A fitted model's guesses for possibly hypothetical materials:

| compound | symmetry | system | functional | remark | result |
|---|---|---|---|---|---|
| Ru7B3(11-20) (P6_3mc)/SrO(100) (Fm-3m) Schottky contact | - | - | ML-r2SCAN+rVV10 with HSE06 band edges | this method failed a lab check | n-type Schottky barrier height 1.78 eV |
| TiB2(10-12) (P6/mmm)/Sb2Se3(100) (Pnma) junction | - | - | ML-r2SCAN+rVV10 | this method failed a lab check | work of separation W_sep 2.47 J/m2 |
| Nb6V13Co2Ge14 | P4mm, tetragonal | (110) face | ML-DFT (r2SCAN) | - | work function 4.30 eV |
| CsLiThS3 | Cmcm, orthorhombic | - | ML-r2SCAN+rVV10 | - | valence-band hole effective mass 2.20 m₀ |